Surrogate-model predictions

I4/mcm TiSb2(110) on Cmcm CrB(010)
functional: ML-predicted r2SCAN+rVV10
separation work: 3.35 J/m2

film of Pm$\bar{3}$m KZnF$_{3}$(110) on Pnma ScAlO$_{3}$(100)
functional: ML-predicted r2SCAN+rVV10
separation work: 1.37 J/m2

Pnma TiSi (001)/R-3m RbLaS2 (10-14) stack
functional: ML-predicted r2SCAN+rVV10
remark: this method failed a lab check: work of separation
separation work: 0.82 J/m2

I41/amd GdVO4(100) on F-43m BeSe(111)A
functional: ML-predicted r2SCAN+rVV10
separation work: 1.23 J/m2